The (1 1 1) surface of RhIrCu intermetallic in P42/mmc was studied in ML-r²SCAN, where its WF equals 5.12 eV.
CaAg on SiGe(110) was studied in ML-r2SCAN with HSE06 band edges (remark: this method failed a lab check), where its Schottky barrier to the conduction band equals 0.67 eV.
Mo2B(001) deposited on Bi2Al4O9(100) was studied in ML-r2SCAN+rVV10 with HSE06 band edges (remark: this method failed a lab check), where its Schottky barrier to the conduction band equals 1.30 eV.
Sc5Sn4Se in Immm was studied in ML-r2SCAN+rVV10, where its plasma frequency equals 2.92 eV.
Within ML-r2SCAN+rVV10, SrAlBi2 in P4/mmm is found to have a modulus of elasticity in shear of 19.4 GPa.
Within ML-r²SCAN, SrCdTl intermetallic in C2/m is found to have a modulus of elasticity in shear of 18.9 GPa.
Within ML-r2SCAN+rVV10, Rb2PtCl6(110) covered by Ni3Sn4(001) (remark: this method failed a lab check) is found to have a W_sep of 0.62 J/m^2.
Within ML-HSE, antisite gallium on the nitrogen sublattice in gallium nitride GaN in P63/mmc (remark: further charges may be stable) is found to have a transition level ε(0/−1) measured from the VBM of 2.25 eV.
(Ra,Mg)Ox-inserted amorphous SiO2/HfO2 (inserted cations: 75% Ra, 25% Mg) was studied in ML-r²SCAN (remark: a learned potential made the glass; this method failed a lab check; the HfO2 is largely crystalline), where its Vt shift equals -0.997 V.
Hydrogen at an interstitial site in aluminum sulfide Al2S3 in I41/amd (at the allowed chemical potentials that minimize its formation energy) was studied in ML-r2SCAN with HSE06 band edges (remark: further charges may be stable), where its formation energy for EF in the middle of the band gap equals 1.16 eV.
the copper mercury beryllium oxide Cu2HgBeO5 in P21/c was studied in ML-r2SCAN+rVV10, where its formation energy equals -1.02 eV atom⁻¹.
Within ML-RPBE, the (2 1 0) surface of zirconium chromium silicide ZrCrSi in Pnma is found to have a RPBE Ead(CH3) of 0.10 eV.
The (0 1 0) surface of sodium lithium beryllium chloride NaLi3Be2Cl8 in Ima2 was studied in ML-r²SCAN, where its surface energy γ equals 0.19 J/m^2.
Within ML-r²SCAN, the tungsten rhodium boride W2RhB2 in Immm is found to have an electron-phonon resistivity at 300 K of 23.7 μΩ-cm.
Within ML-HSE06 on a learned potential's paths, oxygen vacancy hopping in beryllium tin oxide Be2SnO4 in R-3 (ion charge: -2, path: the easiest) is found to have a migration barrier of 1.06 eV.
Within ML-r²SCAN, the (0 1 -1) surface of barium chromium oxide Ba3Cr2O6 in P-1 (from the bulk band edges) is found to have a valence band maximum below the vacuum level of 2.75 eV.
As and In on each other's sites in InAs in P63mc (charge: 0) was studied in ML-r²SCAN, where its E_f (close antisite pair) equals 2.90 eV.
Within ML-r²SCAN, CaNi4Ga2 intermetallic in I4/mmm is found to have a bulk modulus K of 125 GPa.
Within ML-r²SCAN, Ti4CAs3 in P63/mmc is found to have an electron-phonon resistivity at 300 K of 51 μΩ-cm.
Within ML-HSE06+SOC, the InxGa1−xP (x = 0.375)–In0.125Al0.0625Ga0.8125As heterointerface, coherently strained to (001)-oriented GaAs (remark: this method failed a lab check) is found to have a hole barrier from In0.375Ga0.625P into In0.125Al0.0625Ga0.8125As of -0.46 eV.
Within ML-r2SCAN+rVV10 with HSE06 band edges, Pnnm Ti2Se(010) on Cmce P(010) (remark: this method failed a lab check) is found to have a Schottky barrier to the conduction band of 0.32 eV.
Within ML-r2SCAN+rVV10, the Ti2CCl2/WSSe monolayer (S side down) junction is found to have an unrelaxed work of separation W_sep of 0.29 J/m^2.
Within ML-r²SCAN, amorphous 88.3SiO2·6.1P2O5·5.6Al2O3 (remark: a learned potential made the glass) is found to have an ε(0) of 4.00.
a Nb(110) coating on LaGaO3(100) was studied in ML-r2SCAN+rVV10 (remark: this method failed a lab check), where its W_sep equals 2.59 J/m^2.